Values estimated by a neural network for materials that may not exist (not simulated directly)

[ML-DFT (r2SCAN)] HfV2Ru (Immm): reflectance (633 nm) = 60 %